| formula | symmetry | case | theory | result |
|---|---|---|---|---|
| Sr8Ti19In2CoSn | P4mm | - | ML-r2SCAN | largest principal value of ω_p 2.10 eV |
| Ag2SnAsS4 | Pm-3n | - | ML-r2SCAN | ε″ (interband, 5 eV) 6.95 |
| BaTi8NbGa26FeO5 | I4mm | - | ML-r2SCAN | Young's modulus 170 GPa |
| Hf5Co | P-62m | - | ML-r2SCAN | atomic volume 20.0 Å³ per atom |
| C4H3CuI2Si2 | P21/c | - | ML-r2SCAN+rVV10 shifted to the HSE06 gap | direct absorption edge (α = 1 μm⁻¹) 3.15 eV |
| BaGdZn3GaO7 | P63mc | (10-12) surface | ML-r2SCAN | scalar surface stress ½ Tr f (positive if tensile) -0.13 N/m |
| Ca4Zr2Nb3Au27 | Pm | - | ML-r2SCAN | Young's modulus 91 GPa |
| Sc3Co6Si10C10 | P-3 | - | ML-r2SCAN | molecular-field ordering temperature 98 K |